Surrogate-model predictions

With ML-HSE06, we obtain for the Ga_Al-La_Al pair in α-Al2O3 a binding energy (positive if they attract) (Fermi level at mid-gap) of 0.1 eV.
With estimated HSE06, we obtain for a complex of a Ge_C substitution and Sc in place of one Si atom in 4H-SiC a binding energy of the +2 complex of 1.18 eV.
Calculations on a lutetium atom occupying a hafnium site paired with a Sn_Hf substitution in monoclinic HfO2 with ML-estimated HSE06 yield a neutral complex dissociation energy of 0.15 eV.
With ML-estimated HSE06, we obtain for the 1NN complex of one N atom in place of a host O atom with the C interstitial in alpha-quartz SiO2 (P3221) (remark: shallow levels aren't counted) a ε(+1/0) referenced to the valence band edge of 4.37 eV.
With ML-HSE06, we obtain for a Ca atom occupying a Zr site paired with Re at a Zr site in monoclinic ZrO2 a binding energy associated with Ca_Zr(-2) + Re_Zr(0) → Ca_Zr–Re_Zr(-2) of 0.18 eV.
Calculations on the C interstitial, q = -2 in In2O3 (bixbyite) with ML-r2SCAN yield a migration barrier of 2.04 eV.
Calculations on a vacancy on the nitrogen site paired with a Ga_i interstitial in wurtzite GaN with ML-predicted HSE06 yield a neutral complex dissociation energy of 3.39 eV.
Calculations on B on Al's site next to W on Al's site in wurtzite AlN (P63mc) with ML-estimated HSE06 yield a binding energy for all-neutral constituents of 0.34 eV.
Calculations on the nearest-neighbour pair of interstitial Li and the P-on-Zn substitution in zinc-blende ZnSe with estimated HSE06 yield a binding energy (positive if they attract) (between neutral defects) of 1.53 eV.
With surrogate HSE06, we obtain for a Mo_Ga substitution beside an iron atom occupying a gallium site in zinc-blende GaP an energy lowering upon pairing, Fe_Ga(-1) + Mo_Ga(-1) → Fe_Ga–Mo_Ga(-2) of -0.17 eV.
Calculations on the C_Si–V_Si complex in the -2 charge state in Si (diamond-cubic) with estimated HSE06 yield a migration enthalpy of 2.64 eV.
Calculations on one Hf atom in place of a host B atom and the Zr-on-B substitution on neighbouring sites in cubic BN with ML-HSE06 yield an energy lowering upon pairing, Hf_B(-1) + Zr_B(-1) → Hf_B–Zr_B(-2) of 1.59 eV.